According to ML-DD-RSH-CAM, Sr<sub>K</sub> in antifluorite potassium telluride (remark: further charges may be stable) has a (1+/0) defect level above the top of the valence band of 4.04 eV.

According to ML-r²SCAN+rVV10 with HSE06 band edges, interstitial Cu in KCuS (space group Pnma) (remark: further charges may be stable) has a (1+/0) defect level above the top of the valence band of 2.23 eV.